Estimated by a model fitted to DFT

Within ML-estimated r2SCAN+rVV10, a film of orthorhombic AlO2H(100) on cubic NaBr(110) is found to have a work of interfacial separation of 0.36 J/m².

a film of orthorhombic LaRhO3(100) on orthorhombic BaAu2P4(001) was studied in ML-estimated r2SCAN+rVV10, where its work of interfacial separation equals 1.74 J/m².